About these data: all values are estimated by a machine-learned model of the named method and are neither calculated nor measured. Some random noise has been added.

Using surrogate r2SCAN, we find that the interfacial dopant segregation energy for one O atom in an interstitial position at the plane of contact between Ni2Ge (Co2Si type) and Si(110) (remark: an idealized interface) is -0.9 eV.
According to surrogate r2SCAN, the segregation energy (best interface site versus semiconductor bulk, negative values favour pile-up) for substitutional S at the buried interface of Eu (bcc)-covered Si(001) (remark: an idealized interface) equals about -9.5 eV.
Applied to a substitutional Sb atom at the buried interface of CuAl (relaxed from COD 9017528)-covered Si(111) (remark: an idealized interface), surrogate r2SCAN gives the bulk-to-interface segregation energy as -0.88 eV.
The minimum segregation energy (interface minus semiconductor interior, at the most favourable site) for one Pd atom in an interstitial position at the interface of Si(001) with an overlayer of Cr3Ga (remark: an idealized interface), according to surrogate r2SCAN, is -2.7 eV.
Surrogate r2SCAN best-site segregation energy for substitutional In on the Si site sitting between the W (bcc) film and the Si(111) surface (remark: an idealized interface): -0.8 eV.
Our surrogate r2SCAN estimate of the segregation energy (negative when the best interface site is more stable than a site inside the semiconductor) for the In_Si substitutional defect where alpha-FeSi2 meets Si(001) (remark: an idealized interface) is -1.8 eV.
